ML-DFT (r2SCAN) predicts that Mg3SbN (R-3c) has a hole mass (along c) of 0.24 m_e.
ML-DFT (r2SCAN) predicts that LiMg6Rh2 (P42/mnm) (remark: probably metallic, and in good metals electrons carry most of the heat) has a minimum lattice thermal conductivity of 0.9 W/(m K).
ML-DFT (r2SCAN) gives Sr11Ni4Ag9 (Cmmm, No. 65) a net magnetic moment of 0.00 μB per atom.
ML-r2SCAN+rVV10 and r2SCAN predicts that RuMgCsTe3 (Cm, No. 8) has a total infrared intensity of 876 km/mol.
ML-DFT (r2SCAN) predicts that Pr3YHgBr2O6 (P2, No. 3) (remark: 4f levels left out) has an estimated band gap with spin-orbit coupling of 3.1 eV.
ML-DFT (r2SCAN) predicts that AgC5O3NH4S (C2, No. 5) (temperature: 300 K) has a lattice thermal diffusivity of 0.6 mm²/s.
ML-DFT (r2SCAN) gives Ga4CuAgSn2Pd2 (P4/mmm) a formation energy with spin-orbit coupling of -0.2 eV/atom.
ML-DFT (r2SCAN) gives CuCdAlS3 (Cm, No. 8) an elastic constant (C33) of 109 GPa.
ML-DFT (r2SCAN) predicts that W2MoO8 (C2/m) has a mean sound speed of 3.2 km/s.
ML-DFT (r2SCAN) predicts that CaMg2GeS4 (I222) has a strongest infrared line's intensity of 752 km/mol.
ML-DFT (r2SCAN) predicts that ScRhB2 (Pnma, No. 62) has a least unscreened plasma energy over polarisations of 1.9 eV.
ML-DFT (r2SCAN) gives Mg2TiAl (Cmcm) an elastic constant (C66) of 47 GPa.
ML-r2SCAN and r2SCAN+rVV10 predicts that TlCdCl3 (thallium cadmium chloride) (Pnma, No. 62) has a refractive index of 2.0.
ML-DFT (r2SCAN) gives LaYMg2Si2 (P3m1, No. 156) an absorption of a small sphere in water (400 to 700 nm) of 13 μm²/μm³.
ML-DFT (r2SCAN) predicts that ScMo2N3 (Cmcm, No. 63) has an elastic constant (C66) of 157 GPa.
ML-r2SCAN+rVV10 predicts that Ti3Mn4FeP5 (Pnma, No. 62) has a largest atomic moment of 2.6 μB.